ML-HSE06 predicts that a (2 1 -1)-oriented SmAlSF₄ surface (space group P-1, no. 2) (from the bulk band edges) (remark: 4f levels left out) has an ionization potential of 7.1 eV.